Estimates for ideal, clean interfaces

Calculations on Fd-3m Pd13Te3(111) on P63/mmc Ti2GaC(0001) with surrogate r2SCAN+rVV10 yield a work of separation per unit area of 4.23 J m⁻².
With surrogate r2SCAN+rVV10, we obtain for LaPb₃ (100) grown on LaOF (101) (remark: this method failed a lab check: work of separation) a work of separation per unit area of 0.77 J m⁻².
With surrogate r2SCAN+rVV10, we obtain for CoPt (001) grown on ScAl₃ (100) a work of separation per unit area of 4.08 J m⁻².
Calculations on AgAlO₂ (101̄0) grown on WS₂ (0001) with surrogate r2SCAN+rVV10 yield a work of separation per unit area of 0.37 J m⁻².